Machine-learning estimates, not calculations

Calculations on a CuAu(101) coating on C(001) (diamond structure) with ML-predicted r2SCAN+rVV10 (remark: this method failed its lab check) yield a work of separation of 2.4 J/m².
With ML-predicted r2SCAN+rVV10, we obtain for PdGe(011) deposited on Ni3S2(10-11) a work of separation of 1.3 J/m².
With ML-predicted r2SCAN+rVV10, we obtain for Au(110) deposited on Mg2GeO4(111) (remark: this method failed a lab check: work of separation) a work of separation of 1.5 J/m².
With ML-predicted r2SCAN+rVV10, we obtain for Fm-3m Co2MnSn(111) on Pm-3m Ni3Si(111) a work of separation of 4.1 J/m².
Calculations on Pnma Pt3Ge2(100) on P63/mmc NiAs(10-10) with ML-predicted r2SCAN+rVV10 yield a work of separation of 2.2 J/m².
With ML-predicted r2SCAN+rVV10, we obtain for CoPt(001) deposited on BiFeO3(11-20) (remark: this method failed a lab check: work of separation) a work of separation of 2.6 J/m².
With ML-predicted r2SCAN+rVV10, we obtain for NdGa2(10-11) deposited on MoP(10-11) a work of separation of 2.8 J/m².
With ML-predicted r2SCAN+rVV10, we obtain for PdAs2(110) deposited on Nb3Au(110) a work of separation of 3.5 J/m².
With ML-predicted r2SCAN+rVV10, we obtain for V2B3(010) deposited on Nb3Au(111) a work of separation of 4.8 J/m².
Calculations on Sr3BiN(110) deposited on rhombohedral GeTe(11-20) with ML-predicted r2SCAN+rVV10 yield a work of separation of 1 J/m².
Calculations on Pd4Se(001) deposited on PrCd(100) with ML-predicted r2SCAN+rVV10 yield a work of separation of 4.1 J/m².
Calculations on TaC(100) deposited on Ga2S3(010) with ML-predicted r2SCAN+rVV10 (remark: this method failed a lab check: work of separation) yield a work of separation of 0.8 J/m².